A fitted model's guesses for known or invented materials (not calculations).

## Cd7 Ru1 Ta1 W56 Zn7 (space group No. 156)
ML-r2SCAN meta-GGA results
Im ε_inter at ħω = 1 eV: 42.9